Rough figures, taken from calculations and perturbed at random

Crystal & Space group & System & Theory & Remark & Result \\
\hline
polar orthorhombic HfO2 & Pca21 & carbon on the oxygen site next to strontium substituting for hafnium & approximate HSE06 & - & stabilization energy of the pair in C_O(+1) + Sr_Hf(-2) → C_O–Sr_Hf(-1) 0.98 eV \\
α-Al2O3 & - & nearest-neighbour configuration of the Ca-on-Al substitution and one C atom in place of a host O atom & approximate HSE06 & the host may rearrange around C_O–Ca_Al(+3); C_O(+4) may not be converged & complex binding energy, C_O(+4) + Ca_Al(-1) → C_O–Ca_Al(+3) 3.31 eV \\
α-quartz SiO2 & - & S_O substitution next to a K interstitial & approximate HSE06 & S_O–K_i(+2) is lower with its parts further apart & binding energy of the +2 complex -1.03 eV \\
β-Ga2O3 & - & Hf on Ga's site next to N on O's site & approximate HSE06 & - & reaction energy gain for Hf_Ga(+1) + N_O(-1) → Hf_Ga–N_O(0) 0.39 eV \\
monoclinic ZrO2 & - & F interstitial beside a N_O substitution & approximate HSE06 & N_O–F_i can rearrange into a lower defect; F_i can rearrange into a lower defect & binding energy at E_F = the conduction band's bottom 0.01 eV \\
4H-SiC & - & As_Si-C_i pair & approximate HSE06 & - & binding energy associated with As_Si(+1) + C_i(-2) → As_Si–C_i(-1) 1.45 eV \\
InGaZnO4 & P2/m & complex of Hf at an In site and a Ga vacancy, an ordered alloy & approximate HSE06 & the host may rearrange around Hf_In–v_Ga(+1); Hf_In–v_Ga can rearrange into a lower defect; the host may rearrange around v_Ga(0); v_Ga can rearrange into a lower defect & association energy for Hf_In(+1) + v_Ga(0) → Hf_In–v_Ga(+1) 0.18 eV \\
wurtzite GaN & P63mc & C_Ga substitutional defect next to a single Li atom replacing Ga & approximate HSE06 & - & binding energy of the +1 complex 1.36 eV \\